SrScBTiO6 (space group P-1)
functional: ML-DFT-r2SCAN
r2SCAN-calculated ε_inf: 3.9

C30H36Br2N2O4 (space group P-1)
functional: ML-DFT-r2SCAN
high-frequency dielectric constant: 2.8

Li2Y2Ho12Mg7S29 (space group No. 216)
functional: ML-DFT-r2SCAN
r2SCAN-calculated ε_inf: 4.8

ZnHfTeO6 (space group No. 2)
functional: ML-DFT-HSE06
high-frequency dielectric constant: 3.8